Provenance: each value below was estimated by a machine-learned model emulating the named method, and none was calculated or measured. Some random noise has been added.

If you need the interfacial segregation energy for Pt at an interstitial site at the interface between TiSi and Ge(110) (remark: an idealized interface), ML-r2SCAN gives -2.2 eV.
According to ML-HSE06, the pairwise binding energy for the 1NN complex of Cu at an interstitial site with one Sc atom in an interstitial position in silicon (remark: all defects neutral) equals 0.51 eV.
The bulk-to-interface segregation energy that ML-r2SCAN assigns to the Co_i defect at an interface site in the CaSi/SiGe(001) stack (remark: an idealized interface) is -1.1 eV.
The ML-HSE06 interstitial-to-cluster binding energy for silicon containing Co at an interstitial site attached to a vacancy decorated with two Sb on adjacent substitutional sites (remark: all defects neutral) is 2.85 eV.
Checked the ML-r2SCAN best-site segregation energy for substitutional Al on the Ge site at the interface that Ge(111) forms with Sn (remark: an idealized interface) and got about 0.0 eV.
The value we adopt for the ML-r2SCAN relaxed interfacial work of separation of ε-TaN-type TaN(11-20) covered first with C at a coverage of 0.47 ML and then with Ru(0001) (remark: not checked against measurements) is 1.9 J/m2.
The neutral-state binding energy obtained with ML-HSE06 for a single Al atom replacing Si with Sr substituting for Ge as its nearest neighbour in SiGe is 1.1 eV.
Evaluating the neutral-pair binding energy (positive when the pair is more stable than its separate neutral parts) for the 1NN complex of Sr on the Ge sublattice with Ga occupying one Ge site in SiGe (F-43m) with ML-HSE06 gives 0.74 eV.
If you need the binding energy (drop in energy from two distant neutral defects to one neutral pair) for the nearest-neighbour pair of Ru on the Ge sublattice and one Co atom in an interstitial position in SiGe, ML-HSE06 gives 1.62 eV.
With exchange and correlation described by ML-HSE06, the neutral-state binding energy for the nearest-neighbour configuration of Ag occupying one Si site and the F_Ge substitutional defect in SiGe, ordered as zinc blende (the real alloy is random) is about 2.81 eV.
What does ML-HSE06 give for the neutral-pair binding energy (positive when the pair is more stable than its separate neutral parts) of the Ga vacancy next to F substituting for As in In0.5Ga0.5As, with In and Ga in alternate (001) planes (the real alloy is mostly random)? 2.23 eV.
When the vanadium-on-Ca substitution and a single Cu atom replacing Ca in adjacent positions in the fluorite CaF2 lattice is treated with ML-HSE06, the pair stabilization energy (energy saved by combining two neutral defects into a neutral complex) is about 6.5 eV.
Turning to Ir(111) in contact with B-ended TiB2(0001) (aluminium diboride structure) across an interface containing 0.44 ML of Mn (remark: this method has passed no lab check, and failed one on pairs that react), the ML-r2SCAN+rVV10 interfacial work of separation amounts to 4.9 J/m2.
